{"compound": "a-Co-Fe-B-P (32 at.% Fe, 20 at.% B and 5 at.% P, balance Co)", "method": "ML-r²SCAN", "remark": "a learned potential made the glass", "formation energy relative to the pure elements [eV/atom]": -0.03}
{"compound": "rhombohedral Sr₂Mg₃In", "space_group": "R3̄m, #166", "method": "ML-r²SCAN", "shear modulus G [GPa]": 20.5}
{"compound": "La₀.₅Bi₀.₅Al₀.₂₅Sc₀.₇₅O₃/NaSbO₃ (substrate: NaSbO₃(001))", "method": "an ML model of a dielectric-dependent hybrid+SOC", "remark": "this method failed a lab check", "Ec(NaSbO₃) - Ec(La₀.₅Bi₀.₅Al₀.₂₅Sc₀.₇₅O₃) [eV]": -1.61}
{"compound": "amorphous SiO2/HfO2 with an oxide layer of 75% Ba and 25% Bi", "method": "ML-r²SCAN", "remark": "a learned potential made the glass; this method failed a lab check; the HfO2 is largely crystalline", "threshold-voltage change (ΔVTH) [V]": -1.297}
{"compound": "amorphous La52Al34Si14 oxide", "method": "ML-r²SCAN", "remark": "a learned potential made the glass", "energy of formation (E_form) [eV/atom]": -3.42}
{"compound": "tetragonal CaSi₆Mo₂IrRu₆", "space_group": "P4/mmm, #123", "method": "ML-r²SCAN", "estimated energy band gap [eV]": 0.00}
{"compound": "hexagonal Sm₂NiP₂", "space_group": "P6₃/mmc, #194", "method": "ML-r²SCAN", "remark": "4f levels left out", "estimated energy band gap [eV]": 0.00}
{"compound": "PaLi2", "space_group": "Cmcm", "system": "(132) surface", "method": "ML-r2SCAN+rVV10", "electron work function [eV]": 3.33}
{"compound": "orthorhombic barium zirconium sulfide", "space_group": "Pnma, #62", "method": "ML-r2SCAN and r2SCAN+rVV10", "high-frequency relative permittivity": 8.1}
{"compound": "Ba₀.₅Pb₀.₅Hf₀.₂₅Sn₀.₇₅O₃/PbGe₀.₅Ti₀.₅O₃ (substrate: Ba₀.₅Pb₀.₅Hf₀.₂₅Sn₀.₇₅O₃(001))", "method": "an ML model of a dielectric-dependent hybrid+SOC", "remark": "this method failed a lab check", "Ev(Ba₀.₅Pb₀.₅Hf₀.₂₅Sn₀.₇₅O₃) - Ev(PbTi₀.₅Ge₀.₅O₃) [eV]": -0.81}
{"compound": "tetragonal ZrO₂ (001)/AlN (0001)A heterojunction", "method": "ML-r2SCAN+rVV10 with HSE06 band edges", "Ev(ZrO₂) - Ev(AlN) [eV]": -1.08}
{"compound": "cubic La₂Pt₂O₇", "space_group": "Fd3̄m, #227", "method": "ML-r²SCAN", "isotopically pure average lattice thermal conductivity at room temperature (r2SCAN, BTE) [W/m-K]": 12.4}
{"compound": "Zr2TiSi2Sn3GeO18", "space_group": "P3", "method": "ML-r²SCAN", "high-frequency relative permittivity": 4.10}
{"compound": "cubic AgCu₃Co₄O₁₂", "space_group": "Im3̄, #204", "method": "ML-r2SCAN+rVV10, from the Fermi surface", "average plasma frequency [eV]": 1.72}
{"compound": "PdCoO₂ (0001)/KErS₂ (101̄4) stack", "method": "ML-r2SCAN+rVV10 with HSE06 band edges", "remark": "this method failed a lab check; 4f levels left out", "electron barrier height [eV]": 0.82}
{"compound": "orthorhombic Y₂BeV", "space_group": "Pnma, #62", "method": "ML-r²SCAN", "enthalpy of formation [eV/atom]": 0.08}
{"compound": "(101)-oriented orthorhombic BiIrS₃ surface", "space_group": "Pnma, #62", "method": "ML-r2SCAN+rVV10", "surface formation energy [J/m^2]": 0.69}
{"compound": "hexagonal LiAs₄S₆I", "space_group": "P6/mmm, #191", "method": "ML-r2SCAN+rVV10", "hole effective mass mp* [m_0]": 0.91}
{"compound": "orthorhombic K₄CoMo₃O₁₂", "space_group": "Pbcn, #60", "method": "ML-r2SCAN+U", "estimated energy band gap [eV]": 3.40}
{"compound": "triclinic Zn₂MnSnO₆", "space_group": "P1, #1", "method": "ML-r2SCAN and HSE06", "high-frequency relative permittivity": 5.11}
{"compound": "β-Sc₂O₃/β-Al₁.₂₅In₀.₂₅Ga₀.₅O₃ (substrate: β-Ga₂O₃(001))", "method": "an ML model of a dielectric-dependent hybrid+SOC", "remark": "this method failed a lab check", "Ev(β-Sc₂O₃) - Ev(β-Al₁.₂₅In₀.₂₅Ga₀.₅O₃) [eV]": 0.24}
{"compound": "TaNb2Be9", "space_group": "R-3m", "system": "Be and Nb on each other's sites, charge: 0", "method": "ML-r²SCAN", "total energy change on exchanging the positions of two nearby atoms [eV]": 2.86}
{"compound": "Pnma SrZrO3(010) on C2/c Ta2O5(100)", "method": "ML-r2SCAN+rVV10 with HSE06 band edges", "Ev(SrZrO₃) - Ev(Ta₂O₅) [eV]": 0.15}
{"compound": "ZrGe on top of AlP (001)", "method": "ML-r²SCAN", "interfacial energy σ [J/m^2]": 0.65}
{"compound": "trigonal Ag₂MnGaF₇", "space_group": "P3₁21, #152", "method": "ML-r2SCAN+U", "conduction-band effective mass [m_0]": 0.49}
{"compound": "tetragonal Ag₂HgSiSe₄", "space_group": "I4̄2m, #121", "method": "ML-r2SCAN+rVV10", "remark": "without LO-TO splitting", "highest Γ-point phonon frequency [cm⁻¹]": 417}
{"compound": "Mn in Au at 900 K", "method": "ML-r²SCAN", "GB segregation free energy [eV]": -0.05}
{"compound": "cubic gallium arsenide", "space_group": "F4̄3m, #216", "system": "point defect Ga_As", "method": "ML-r2SCAN with HSE06 band edges", "remark": "further charges may be stable", "(+/0) donor level above the valence band [eV]": 0.15}
{"compound": "(112̄0)-oriented trigonal InAlS₃ surface", "space_group": "P31c, #159", "method": "ML-r2SCAN+rVV10", "surface formation energy [J/m^2]": 0.67}
{"compound": "Sr3Y2Si3", "space_group": "P21/c", "method": "ML-r²SCAN", "bulk modulus K [GPa]": 40.7}
{"compound": "Sb₂Te₃ (0001)/PtGe₂ (101) junction", "method": "ML-r2SCAN+rVV10", "remark": "this method failed a lab check", "separation work [J/m^2]": 0.76}
{"compound": "(404̄1)-oriented rhombohedral Zr₁₅WO₉N₁₆ surface", "space_group": "R3, #146", "method": "ML-r²SCAN", "surface formation energy [J/m^2]": 1.40}